# Predictions of a model fitted to DFT (not calculations)

| Crystal | Space group | Case | Functional | Remark | Result |
|---|---|---|---|---|---|
| RbScHBP2O9 | P-1 | - | ML-r2SCAN meta-GGA | - | mean electron mass 21.3 m_e |
| Sc3NiB2Al3 | P-62m | - | ML-r2SCAN meta-GGA | - | bulk modulus 128 GPa |
| Pr2Hf2O7 | Fd-3m, no. 227 | - | ML-r2SCAN+rVV10 | - | energy of formation -3.87 eV/atom |
| As in Cu at 700 K | - | - | ML-r2SCAN meta-GGA | - | free energy of segregation to grain boundaries -0.59 eV |
| MgSO4 | C2/c, no. 15 | O monovacancy | ML-HSE06 hybrid DFT | further charges may be stable | transition level above valence band (0/-1) 6.12 eV |
| SnTiO4 | R3, no. 146 | - | ML-r2SCAN meta-GGA | - | static permittivity 24.0 |
| In0.375Al0.4375Ga0.1875As/AlSb heterojunction, (001) orientation, at the in-plane lattice constant of GaAs | - | - | ML-HSE06 with spin–orbit coupling | this method failed a lab check | hole barrier from the first layer into the second -0.84 eV |
| HfRhSb | F-43m, no. 216 | Pt at the Sb position, at the allowed chemical potentials that minimize its formation energy | ML-r2SCAN with HSE06 band edges | further charges may be stable | formation energy with Fermi level in mid gap 3.33 eV |